{"compound": "boron arsenate", "space_group": "Cc, #9", "method": "ML-r²SCAN", "mean lattice thermal conductivity with one isotope of each element at 300 K by the Boltzmann equation in r2SCAN [W/(m K)]": 22.5}
{"compound": "Co2UO6(001)", "space_group": "Immm, #71", "method": "ML-r²SCAN", "surface energy [J/m²]": 0.82}